Rough figures, taken from calculations and perturbed at random.

Method: approximate DFT-r2SCAN; property: change in ΔEv and ΔEc (Si0.75Ge0.25 − Si); structure: substitutional N on Ge or Si sites at the Si0.75Ge0.25/Si(001) interface (1.69×10¹⁴ cm⁻²) (remark: another sort of site lies lower; the alloy is an ordered stand-in; a nearly equal site gives another shift); value: about 0.03 eV.
The approximate DFT-r2SCAN result for the E(interstitial in Si0.5Ge0.5 bulk) − E(main interface site) of interfacial Cu_i in Si0.5Ge0.5/Ge(001) (1.55×10¹⁴ cm⁻²) (remark: another sort of site lies lower; the alloy is an ordered stand-in) is 0.0 eV.
Within approximate DFT-HSE06, the E_mig along [0 1 0] for B interstitial migration in β-Ga2O3 (q=+3) comes to about 1.8 eV.
Within the approximate DFT-HSE06 approximation, the ε(1-/2-) − Ev for the complex formed by Li incorporated on the Be sublattice and Li incorporated on the Be sublattice in wurtzite BeO takes the value about 2.26 eV.
The predicted energy barrier for migration within the (0 0 1) plane for Hf interstitial migration in hexagonal BN (q=+2, unpaired electrons: 2), using approximate DFT-r2SCAN, is 0.67 eV.
The approximate DFT-HSE06 number for the association energy (positive if bound) for neutral defects of the complex formed by Mg incorporated on the Zn sublattice and Li incorporated on the Zn sublattice in zincite (ZnO) (remark: a level of Li_Zn(0) may be missing; Li_Zn probably holds its hole too weakly here) is about -0.01 eV.
The approximate DFT-HSE06 functional places the association energy (positive if bound) for neutral defects for Al on Hf's site next to F on O's site in HfZrO4 (Pc, an ordered alloy) at about 4.80 eV.
For S migration by the interstitial mechanism in Si3N4 (P63/m, β-phase, charge -2), we find the approximate DFT-HSE06 E_mig along [0 0 1] to be 0.06 eV.
Based on approximate DFT-r2SCAN, the highest transition-state energy among solute hops for N migration by the vacancy mechanism in LiTaO3 (R3c, rhombohedral, on O's site, paired with a vacancy of O, charge +1) is estimated at 2.08 eV.
Note that the approximate DFT-HSE06 association energy (positive if bound) for neutral defects for the complex formed by O incorporated on the Se sublattice and Mo incorporated on the W sublattice in 2H-WSe2 (No. 194) is 0.3 eV.
Applied to tetragonal AlGaAs2(100) [zincblende (110)] covered by cubic Ta3Al2C(110) (remark: this method failed a lab check: a barrier's change between two metals on one substrate), approximate r2SCAN+rVV10 with HSE06 band edges gives the p-type SBH as about 0.8 eV.
System: the complex formed by an Al vacancy and Zr incorporated on the Al sublattice in wurtzite AlN (No. 186) (remark: v_Al can rearrange into a lower defect); functional: approximate DFT-HSE06; association energy (positive if bound) for neutral defects: about 3.7 eV.
The table lists the approximate DFT-r2SCAN highest transition-state energy among solute hops for Nb migration by the vacancy mechanism in TiC (Fm-3m, rock-salt, on Ti's site, paired with a vacancy of Ti) (remark: The search reached its limit of time before it had tried every likely hop, so a lower path is likelier than usual; The C atoms round a vacancy of Ti can bond to each other in many ways, of which a search meets only some) as about 6.88 eV.
As for C substituting for Ge or Si at the Ge/Si(001) heterointerface (1.69×10¹⁴ cm⁻²), the partitioning energy (bulk Ge minus bulk Si) with approximate DFT-HSE06 comes out at about 0.32 eV.
[approximate HSE06 + spin-orbit coupling] The band offset CBM(In0.9375Al0.0625As0.75Sb0.25) − CBM(GaSb) for the junction between GaSb and In0.9375Al0.0625As0.75Sb0.25 on AlSb(001) is -0.50 eV.
For crystalline Mo3ScN4 on amorphous HfO2 with 2 O/nm² between them (remark: a learned potential made the glass), the W_sep (unrelaxed) expected from approximate DFT-r2SCAN is 3.54 J m-2.
For the energy change on moving the impurity from the main interface site to a substitutional site in the silicon interior of Al substituting for Ge or Si at the Si/Si0.75Ge0.25(001) interface (1.66×10¹⁴ cm⁻²) (remark: the alloy is an ordered stand-in), approximate DFT-r2SCAN yields about 0.15 eV.
